Estimated by a model fitted to DFT

| Crystal | Symmetry | System | Functional | Result |
|---|---|---|---|---|
| zinc-blende InP | - | Ru_i in charge state +1 | surrogate r2SCAN | kinetic barrier to long-range diffusion 0.84 eV |
| SiC | F-43m | W migration by the interstitial mechanism, 3C, charge 0 | ML-predicted r2SCAN | energy barrier for diffusion (excluding formation) 2.03 eV |
| YOF | R-3m | +2 state of interstitially diffusing Ca, rhombohedral | ML-predicted r2SCAN | hopping barrier for long-range diffusion 1.92 eV |
| rhombohedral LiTaO3 | - | Te in interstitial configuration [+2] | ML-estimated HSE06 | hopping barrier for long-range diffusion 1.57 eV |
| ZnO | P63mc | Cu interstitial [+2], wurtzite | surrogate HSE06 | migration enthalpy 0.58 eV |
| Si2N2O | Cmc21 | Pt migration by the interstitial mechanism, orthorhombic, charge +2 | ML-predicted r2SCAN | migration enthalpy 0.86 eV |
| CaF2 | Fm-3m | interstitial Ta diffusion, fluorite-type, charge +2 | ML-predicted r2SCAN | migration barrier 2.23 eV |
| ZnSe | F-43m | C migration by the vacancy mechanism, zinc-blende, on Se's site, paired with a vacancy of Se, charge -2 | ML-estimated r2SCAN | energy barrier for diffusion (excluding formation) 2.28 eV |
| GeO2 | - | interstitially diffusing Ag with charge +2, α-quartz | ML-estimated HSE06 | kinetic barrier to long-range diffusion 0.22 eV |
| GaN | P63mc | arsenic migration by the vacancy mechanism, wurtzite, on Ga's site, paired with a vacancy of Ga, charge -3 | ML-HSE06 | kinetic barrier to long-range diffusion 2.64 eV |
| AlN | - | Cd_int in the +2 charge state, wurtzite | ML-predicted r2SCAN | energy barrier for diffusion (excluding formation) 0.93 eV |
| Y2O3 | Ia-3 | interstitial B atoms in charge state +1, bixbyite | ML-predicted r2SCAN | rate-limiting migration barrier 1.68 eV |
| NiSi | Pnma | In_Si bound to a nearest-neighbour Si vacancy, orthorhombic | ML-r2SCAN | migration barrier 1.95 eV |
| zinc-blende AlAs | - | interstitial I atoms carrying total charge -1 | ML-estimated HSE06 | migration energy 1.21 eV |
| wurtzite BeO | - | As_int in the -1 charge state | ML-HSE06 | rate-limiting migration barrier 1.23 eV |
| TiO2 | I41/amd | Co in interstitial configuration [+1], anatase | ML-estimated HSE06 | energy barrier for diffusion (excluding formation) 0.86 eV |
| cubic BN | - | Be in interstitial configuration carrying total charge +2 | ML-predicted r2SCAN | hopping barrier for long-range diffusion 1.56 eV |
| MgO | - | diffusing Na interstitials in the +1 charge state, rock-salt | ML-estimated r2SCAN | migration barrier 1.09 eV |
| zinc-blende CdTe | - | interstitial Cr atom with charge +1 | ML-estimated r2SCAN | diffusion barrier 0.52 eV |
| In2O3 | - | Cl on the O site paired with a O vacancy with charge +1, bixbyite | ML-HSE06 | energy barrier for diffusion (excluding formation) 2.81 eV |
| SnO | P4/nmm | +3 state of Fe in interstitial configuration, tetragonal | ML-predicted r2SCAN | hopping barrier for long-range diffusion 0.72 eV |
| diamond | - | vacancy-assisted O on C sites (with V_C) carrying total charge 0 | ML-estimated r2SCAN | migration energy 6.34 eV |
| Si | Fd-3m | Zn hopping via vacancies, diamond-cubic, on Si's site, paired with a vacancy of Si, charge -4 | ML-predicted HSE06 | migration barrier 1.76 eV |
| zircon, ZrSiO4 | - | As in interstitial configuration, q = -1 | ML-predicted r2SCAN | migration barrier 0.61 eV |